A fitted model's guesses (not simulated directly):

ML-r²SCAN+rVV10 predicts that amorphous aluminum-carbon-nitrogen-hydrogen (14 at.% Al, 57 at.% C, 23 at.% N and 6 at.% H, density 2.887 g/cm³) (remark: a learned potential made the glass) has an energy of formation of -0.1 eV per atom. ML-DFT-PBEsol gives Zr$_{6}$PtPd [No. 200] a formation enthalpy of -0.5 eV per atom. ML-DFT-r2SCAN gives Nb5Mo4Pt [P4/mmm] a modulus of rigidity of 68 GPa. ML-r²SCAN and HSE06 gives BeB$_{4}$O$_{6}$(OH)$_{2}$ [No. 4] a static k value of 6.1.